Surrogate-model predictions

- AlP(110) [F-43m] grown on CaCd2P2(0001) [P-3m1]: ML-predicted r²SCAN+rVV10 work of separation 0.8 J/m²
- Na3P(0001) [P63/mmc] grown on SrO2(001) [I4/mmm]: ML-predicted r²SCAN+rVV10 work of separation 0.49 J/m²
- BiOI(001) [P4/nmm] grown on CaCN2(01-12) [R-3m]: ML-predicted r²SCAN+rVV10 work of separation 0.25 J/m²
- P4/nmm ZrS(001) on Pm-3m ScF3(100): ML-predicted r²SCAN+rVV10 (remark: this method failed a lab check: work of separation) work of separation 0.64 J/m²